Estimated by a model fitted to DFT

HfO2 [Pca21], Mo_Hf-Ti_Hf pair by ML-predicted HSE06 => binding energy evaluated at the conduction band's bottom -1.21 eV
Al2O3 [C2/m], mobile interstitial Ge carrying total charge -2, θ-phase by ML-HSE06 => rate-limiting migration barrier 0.76 eV